Estimates, from a fitted model

# ML-estimated Young's modulus [GPa]; ML-estimated atomic volume [Å³]
V0.5Mn0.5C0.88 = 345 9.19
lithium metaarsenite (LiAsO2) = 52 13.15
V3NiC4 = 364 9.14
Al0.09Cr1.91O3 = 299 9.61
TiRuSb0.98La0.02 (F-43m) = 136 18.84
GePd3 = 157 14.40
Ni0.41Cu0.59 = 168 11.36
As5Mn2 = 121 18.06
TaK = 22.3 36.8
Cu5Sn = 129 13.31
PtMg = 152 15.41
Cr2Ti2C3N = 419 9.24
K2PbS2Br2O6 = 28.8 19.30
Nd2B3As3O14 = 137 12.02
Cu3La = 68 18.40
Ti0.65Ta0.022Nb0.088V0.24C = 464 10.21
Ti0.21W0.79C = 562 10.38
Nb3Sn3Mn7C7 = 208 12.21
ZrAgNaTe3 = 36.4 28.1
Zr1.48Ni2Ge1.52 = 220 14.98
NbMnS2O8 = 75 13.07
Ce2Yb2SeTe4O18 = 101 14.48
Ti0.94V0.06C = 458 10.47
Si0.16Ge0.84 = 125 22.1